Cu₅Rh (space group R32) | ML-r²SCAN | spectral reflectance R(λ) at 633 nm 68 %
Li4Sn (space group C2/m) | ML-r2SCAN+rVV10 | figure of merit ρλ along the optimal transport axis 31 ×10⁻¹⁶ Ω m²
ordered Ba₁.₅Sr₀.₅ZnWO₆ (space group R3m), N_O center, defect formation energy minimized over growth conditions | ML-r2SCAN with HSE06 band edges (remark: further charges may be stable) | defect formation energy ΔH_D,q (q = 0, E_F = E_V) 2.6 eV
Mg8PdCu2 (space group Immm) | ML-r²SCAN | plasmonic figure of merit −ε′/ε″ at 633 nm 0.6